| Crystal | Symmetry | Method | Predicted energy band gap [eV] |
|---|---|---|---|
| Cs₂TaF₇ | P2₁/m | ML-r2SCAN meta-GGA | 6.32 |